Formula & Symmetry & Case & Method & Heat of solution ΔH$_{sol}$ from the pure element [eV] \\
\hline
Nb & Im-3m & dilute Zn solute & ML-r2SCAN & -0.06 \\
tetragonal Al & I4/mmm & barium dissolved at low concentration & ML-r2SCAN & 2.76 \\